ML estimates.

[ML-DFT (r2SCAN)] La₂Co₄P₂Rh₂Pb in R3m: bulk resistivity at room temperature = 79 μΩ-cm
[ML-DD-RSH-CAM] MnNBr₃ in C2/m, Li(Mn) center (remark: further charges may be stable): acceptor ionization energy (0/1−) = 1.16 eV
[ML-r2SCAN+D3] a-Ga₈Ge₁₆S₇₆ (at.%) (remark: a learned potential made the glass): formation energy = -0.21 eV atom⁻¹
[ML-DFT (r2SCAN)] Cu2CoSnS4 in I-42m, neutral Sn vacancy, Sn-rich: ΔE_f = 3.14 eV